Neural-network predictions (not first-principles results).

ML-r²SCAN+rVV10 run on HfCaBiSb in P-6m2, hexagonal finished: small-sphere absorption in water over the 400–700 nm range = 12.4 μm²/μm³
ML-r²SCAN+rVV10 run on La8SnTe3Pt4 in C2, monoclinic finished: small-sphere absorption in water over the 400–700 nm range = 13.3 μm²/μm³
ML-r2SCAN run on Y3Ga2Al7 in R-3m finished: small-sphere absorption in water over the 400–700 nm range = 10.0 μm²/μm³
ML-r2SCAN run on Co17P8 in Fm-3m, cubic finished: small-sphere absorption in water over the 400–700 nm range = 15.2 μm²/μm³
ML-r2SCAN run on Ca3FeO in P-1, triclinic finished: small-sphere absorption in water over the 400–700 nm range = 34.6 μm²/μm³
ML-r2SCAN run on AcPdNi2Al in P-6, hexagonal finished: small-sphere absorption in water over the 400–700 nm range = 18.7 μm²/μm³
ML-r2SCAN run on NiGaSb in F-43m, cubic finished: small-sphere absorption in water over the 400–700 nm range = 10.7 μm²/μm³
ML-r2SCAN run on LaMgAlNiAu2 in P-4m2, tetragonal finished: small-sphere absorption in water over the 400–700 nm range = 22.8 μm²/μm³
ML-r2SCAN run on Ba2NdSi6 in P6/mmm finished: small-sphere absorption in water over the 400–700 nm range = 24.1 μm²/μm³
ML-r2SCAN run on La3V5Co2Sn2 in R3m, rhombohedral finished: small-sphere absorption in water over the 400–700 nm range = 12.1 μm²/μm³
ML-r2SCAN run on Y6PdGa5 in Cmmm, orthorhombic finished: small-sphere absorption in water over the 400–700 nm range = 14.6 μm²/μm³
ML-r2SCAN run on Mg2PtZn3 in R-3m, rhombohedral finished: small-sphere absorption in water over the 400–700 nm range = 15.7 μm²/μm³
ML-r2SCAN run on NiCo2SnSe in P4/mmm finished: small-sphere absorption in water over the 400–700 nm range = 16.5 μm²/μm³
ML-r2SCAN run on AuZnP2 in C2/m finished: small-sphere absorption in water over the 400–700 nm range = 9.4 μm²/μm³
ML-r2SCAN run on InCaGaFe in F-43m finished: small-sphere absorption in water over the 400–700 nm range = 17.9 μm²/μm³
ML-r2SCAN run on LaAu11Ga in C2/m finished: small-sphere absorption in water over the 400–700 nm range = 22.6 μm²/μm³
ML-r2SCAN run on Nb2InNi3Pt3Rh4 in P4/mbm, tetragonal finished: small-sphere absorption in water over the 400–700 nm range = 8.34 μm²/μm³
ML-r2SCAN run on Sr2Zn9Al4 in P-3m1, trigonal finished: small-sphere absorption in water over the 400–700 nm range = 9.4 μm²/μm³
ML-r2SCAN run on ZrTa2Ru3 in P4/mmm, tetragonal finished: small-sphere absorption in water over the 400–700 nm range = 8.27 μm²/μm³
ML-r2SCAN run on BaLa2Rh9 in R-3m finished: small-sphere absorption in water over the 400–700 nm range = 13.1 μm²/μm³
ML-r2SCAN run on Mo5Rh3 in P4/mmm finished: small-sphere absorption in water over the 400–700 nm range = 7.84 μm²/μm³
ML-r2SCAN run on CaSr4ZnAl2 in R-3m finished: small-sphere absorption in water over the 400–700 nm range = 33.4 μm²/μm³
ML-r2SCAN run on Ir6NiZn in P4/mmm, tetragonal finished: small-sphere absorption in water over the 400–700 nm range = 8.84 μm²/μm³
ML-r2SCAN run on La2Zn3In3FeCu2 in P4/mmm, tetragonal finished: small-sphere absorption in water over the 400–700 nm range = 18.4 μm²/μm³
ML-r2SCAN run on Hg3ScS4 in Pm-3n, cubic finished: small-sphere absorption in water over the 400–700 nm range = 4.66 μm²/μm³
ML-r2SCAN run on Zr3Zn4Ga2 in C2/m, monoclinic finished: small-sphere absorption in water over the 400–700 nm range = 14.0 μm²/μm³
ML-r²SCAN+rVV10 run on Nb2SeS2 in R-3m, rhombohedral finished: small-sphere absorption in water over the 400–700 nm range = 16.2 μm²/μm³
ML-r2SCAN run on Ni2SnC in P63/mmc finished: small-sphere absorption in water over the 400–700 nm range = 15.2 μm²/μm³
ML-r2SCAN run on BaAuS2 in Cmcm finished: small-sphere absorption in water over the 400–700 nm range = 13.9 μm²/μm³
ML-r2SCAN run on Ti10PdBi5 in I422, tetragonal finished: small-sphere absorption in water over the 400–700 nm range = 13.8 μm²/μm³
ML-r²SCAN+rVV10 run on Ge2Te3 in P-31m finished: small-sphere absorption in water over the 400–700 nm range = 8.57 μm²/μm³
ML-r2SCAN run on La3Mn33Cu3Rh in I4/mmm, tetragonal finished: small-sphere absorption in water over the 400–700 nm range = 14.5 μm²/μm³